Surrogate-model predictions

| Formula | Method | Remark | Result |
|---|---|---|---|
| hexagonal Ti(0001) on anti-ThCr2Si2-type Gd2BiO2(001) | ML-predicted r²SCAN+rVV10 | - | work of separation (WoS) 3.15 J/m² |
| B27-TiB(001) on orthorhombic LaYO3(110) | ML-predicted r²SCAN+rVV10 | this method failed a lab check: work of separation | work of separation (WoS) 2.38 J/m² |
| tetragonal CuAl2(101) on PuBr3-type DyCl3(001) | ML-predicted r²SCAN+rVV10 | this method failed a lab check: work of separation | work of separation (WoS) 0.38 J/m² |
| CuZn(110) bonded to rock salt-type KBr(001) | ML-predicted r²SCAN+rVV10 | this method failed a lab check: a work of adhesion's change between two substrates | interfacial cleavage energy 0.36 J/m² |
| orthorhombic CrB(010) on α-Pt2Si(101) | ML-predicted r²SCAN+rVV10 | - | work of separation (WoS) 3.68 J/m² |
| orthorhombic PtGeSe(010) on cubic PbS(110) | ML-predicted r²SCAN+rVV10 | - | work of separation (WoS) 0.5 J/m² |
| fcc Al(111) on monoclinic LaNbO4(110) | ML-predicted r²SCAN+rVV10 | this method failed a lab check: work of separation | work of separation (WoS) 0.83 J/m² |
| cubic BaNbO3(100) on tetragonal MoSi2(001) | ML-predicted r²SCAN+rVV10 | - | work of separation (WoS) 1.86 J/m² |
| I-42d AgInS2(110) on R-3m KHoS2(10-14) | ML-predicted r²SCAN+rVV10 | - | work of separation (WoS) 0.65 J/m² |
| rhombohedral CdCl2(0001) on tetragonal AgGaSe2(110) | ML-predicted r²SCAN+rVV10 | - | work of separation (WoS) 0.17 J/m² |
| β-WP2(010) on monoclinic Nb2Se3(10-1) | ML-predicted r²SCAN+rVV10 | - | work of separation (WoS) 0.51 J/m² |
| orthorhombic PtGe(001) on hexagonal Hf(0001) | ML-predicted r²SCAN+rVV10 | - | work of separation (WoS) 3.85 J/m² |
| orthorhombic Pt3Ge2(101) on rhombohedral CaMgC2O6(10-14) | ML-predicted r²SCAN+rVV10 | this method failed a lab check: work of separation | work of separation (WoS) 0.48 J/m² |
| AuCu3-type TmIn3(100) on layered LiNbO2(0001) | ML-predicted r²SCAN+rVV10 | this method failed a lab check: work of separation | work of separation (WoS) 1.02 J/m² |
| Pm-3m PrMg(100) on Fd-3m TiW(111) [bcc (111)] | ML-predicted r²SCAN+rVV10 | - | work of separation (WoS) 3.19 J/m² |
| hexagonal BaAgSb(0001) on rhombohedral ZnSnF6(01-12) | ML-predicted r²SCAN+rVV10 | - | work of separation (WoS) 0.78 J/m² |
| rhombohedral AgInO2(01-12) on tetragonal BaZrN2(001) | ML-predicted r²SCAN+rVV10 | - | work of separation (WoS) 1.02 J/m² |
| orthorhombic Nb5B6(010) on cubic VH2(110) | ML-predicted r²SCAN+rVV10 | - | work of separation (WoS) 3.65 J/m² |
| Pnma PtSi(011) on Pbam PbZrO3(011) | ML-predicted r²SCAN+rVV10 | this method failed a lab check: work of separation | work of separation (WoS) 1.45 J/m² |
| cubic Na2S(110) on tetragonal Sr2TiO4(001) | ML-predicted r²SCAN+rVV10 | - | work of separation (WoS) 0.59 J/m² |
| Pnma ZrGe(010) on Pbam Y4C5(110) | ML-predicted r²SCAN+rVV10 | - | work of separation (WoS) 2.17 J/m² |
| cubic SrMg(100) on tetragonal CaHCl(001) | ML-predicted r²SCAN+rVV10 | this method failed a lab check: work of separation | work of separation (WoS) 0.23 J/m² |
| rhombohedral Bi2Se3(0001) on monoclinic HfS3(001) | ML-predicted r²SCAN+rVV10 | - | work of separation (WoS) 0.27 J/m² |
| cubic LaRu2(100) on orthorhombic perovskite NaMgF3(010) | ML-predicted r²SCAN+rVV10 | this method failed a lab check: work of separation | work of separation (WoS) 0.88 J/m² |